Estimated by a model fitted to DFT

With ML-estimated r²SCAN+rVV10, we obtain for rhombohedral RbYS2(0001) on top of α-BaCu2Se2(101) a work of separation per unit area of 0.32 J/m2.

Calculations on tetragonal TaAs(103) on top of tetragonal CoPt(101) with ML-estimated r²SCAN+rVV10 yield a work of separation per unit area of 2.8 J/m2.

With ML-estimated r²SCAN+rVV10, we obtain for cubic PbTiO3(100) on top of tetragonal PbClF(001) a work of separation per unit area of 0.84 J/m2.

With ML-estimated r²SCAN+rVV10, we obtain for NaCl-type HgPo(100) on top of hexagonal Tc(10-11) a work of separation per unit area of 2.92 J/m2.

With ML-estimated r²SCAN+rVV10, we obtain for cubic ZrRh3(100) on top of cubic RbF(100) (remark: this method failed a lab check: work of separation) a work of separation per unit area of 0.97 J/m2.

With ML-estimated r²SCAN+rVV10, we obtain for Hf(0001) on CaMoO4(112) (scheelite structure) (remark: this method failed a lab check: a work of adhesion's change between two substrates) an interface separation energy of 2.97 J/m2.

Calculations on yellow TlI(010) on top of trigonal CaMg2Bi2(0001) with ML-estimated r²SCAN+rVV10 yield a work of separation per unit area of 0.39 J/m2.

Calculations on CuPd(110) in contact with antifluorite-structured Li2O(111) with ML-estimated r²SCAN+rVV10 (remark: this method failed a lab check: a work of adhesion's change between two substrates) yield an interface separation energy of 0.87 J/m2.

With ML-estimated r²SCAN+rVV10, we obtain for monoclinic Nb6C5(110) on top of hexagonal CdSe(10-10) (remark: this method failed a lab check: work of separation) a work of separation per unit area of 1.69 J/m2.

With ML-estimated r²SCAN+rVV10, we obtain for P-4m2 AlInP2(001) [zincblende (100)] on Cmc21 Cs2Se3(010) a work of separation per unit area of 0.58 J/m2.

Calculations on face-centered cubic Ag(111) on top of monoclinic ZrS3(001) with ML-estimated r²SCAN+rVV10 (remark: this method failed a lab check: work of separation) yield a work of separation per unit area of 0.71 J/m2.

Calculations on I4/mcm Cr5B3(112) on Pmn21 TaIrTe4(001) with ML-estimated r²SCAN+rVV10 yield a work of separation per unit area of 2.07 J/m2.